Estimated by a model fitted to DFT

The Al_i-Na_i pair in α-Al2O3 was studied in ML-estimated HSE06, where its pair binding energy for a Fermi level at the conduction band's bottom equals 1.32 eV.

A complex of Si in place of one Zr atom and a N_i interstitial in HfZrO4 (Pc) (an ordered alloy) was studied in ML-predicted HSE06, where its binding energy (positive if they attract) (Si_Zr(0) + N_i(+5) → Si_Zr–N_i(+5)) equals 2.75 eV.

Within surrogate HSE06, Ru migration by the interstitial mechanism in HfO2 (Pca21) (polar orthorhombic, charge +1) is found to have a migration barrier of 2.64 eV.

Within ML-estimated HSE06 hybrid DFT, a vanadium interstitial adjacent to an Y atom occupying a Zn lattice site in wurtzite zinc oxide is found to have a binding energy (positive if they attract) (Y_Zn(+1) + vanadium_i(+3) → Y_Zn–vanadium_i(+4)) of -1.43 eV.

Within ML-predicted HSE06, a nearest-neighbor pair of a Li_i interstitial and substitutional P on the Si sublattice in α-quartz SiO2 is found to have a binding energy (positive if they attract) (P_Si(+1) + Li_i(+1) → P_Si–Li_i(+2)) of -1.33 eV.

P_O + V_O complex carrying total charge -1 in Ga2O3 (C2/m) (β-phase) was studied in surrogate r2SCAN, where its diffusion barrier equals 3.77 eV.

Within surrogate HSE06, substitutional Sb on the C site in the first coordination shell of a single Pd atom replacing Si in 4H-SiC (remark: shallow levels aren't counted) is found to have a 0/-1 thermodynamic level (from VBM) of 1.96 eV.

Within ML-estimated HSE06, Hf on Ga's site next to interstitial Ga in wurtzite GaN is found to have a pair binding energy (Hf_Ga(+1) + Ga_i(+1) + 2 e⁻ → Hf_Ga–Ga_i(0)) of 0.65 eV.

Within ML-HSE06, gold on the silicon site next to platinum on the silicon site in silicon is found to have a neutral complex dissociation energy of 1.48 eV.

Within ML-r2SCAN, interstitially diffusing Cd [+2] in zinc-blende GaAs is found to have a migration barrier of 0.59 eV.

Within estimated HSE06, the Ni_Al-Zr_Al complex in wurtzite AlN is found to have a binding energy associated with Ni_Al(0) + Zr_Al(+1) → Ni_Al–Zr_Al(+1) of 0.06 eV.

Within ML-estimated HSE06, the V_In defect as a nearest neighbour of the Sc-on-In substitution in bixbyite In2O3 (remark: shallow levels aren't counted) is found to have a +1/0 ionization level above the VBM of 1.02 eV.